These calculated values have been blurred a little, so none is exact

approximate hybrid DFT (HSE06) gives a vacancy of Hf next to a vacancy of O in monoclinic HfO2 [P21/c] (remark: the host may rearrange around v_Hf–v_O(+1); the host may rearrange around v_Hf(-1)) an E_bind (> 0 is attractive) for V_Hf[-] + V_O[2+] ⇌ (V_Hf-V_O)[+] of 2.04 eV.